Surrogate-model predictions

[ML-predicted r²SCAN+rVV10] Ca(111)/Ge2As2Te5(0001) (remark: this method failed a lab check: work of separation): work of separation = 2.37 J/m²
[ML-predicted r²SCAN+rVV10] P63/m Ti3Se4(10-10) on Pm-3m ThRh3(110): work of separation = 2.56 J/m²
[ML-predicted r²SCAN+rVV10] Fm-3m BaS(100) on R-3m BaTiF6(10-10): work of separation = 0.3 J/m²
[ML-predicted r²SCAN+rVV10] SrTiO3(100)/LaCuOS(001): work of separation = 1.64 J/m²
[ML-predicted r²SCAN+rVV10] P6222 NbSi2(10-10) on I4/m Zr5Te4(100): work of separation = 1.25 J/m²
[ML-predicted r²SCAN+rVV10] Mg(10-11)/VFeSb(110) (remark: this method failed a lab check: work of separation): work of separation = 2.19 J/m²
[ML-predicted r²SCAN+rVV10] P63/mmc Mg(0001) on P63/mmc NiSb(10-11): work of separation = 1.98 J/m²
[ML-predicted r²SCAN+rVV10] TaAs2(10-1)/TmAu(111): work of separation = 2.48 J/m²
[ML-predicted r²SCAN+rVV10] HoHg(100)/Y2Ti2O7(100) (remark: this method failed a lab check: work of separation): work of separation = 2.54 J/m²
[ML-predicted r²SCAN+rVV10] LaSb(100)/Mo(110): work of separation = 2.36 J/m²
[ML-predicted r²SCAN+rVV10] Cu(100)/BaMg2P2(0001) (remark: this method failed a lab check: work of separation): work of separation = 1.5 J/m²
[ML-predicted r²SCAN+rVV10] ZrS(001)/Mo3Te4(10-11): work of separation = 0.7 J/m²
[ML-predicted r²SCAN+rVV10] Ti3B4(001)/Ni3B(010): work of separation = 5.05 J/m²
[ML-predicted r²SCAN+rVV10] Cu3Ge(100)/SrAgP(0001) (remark: this method failed a lab check: work of separation): work of separation = 1.06 J/m²
[ML-predicted r²SCAN+rVV10] Ti3InN(100)/V8N(110): work of separation = 4.64 J/m²
[ML-predicted r²SCAN+rVV10] YCu5(0001)/AuSn(0001): work of separation = 2.78 J/m²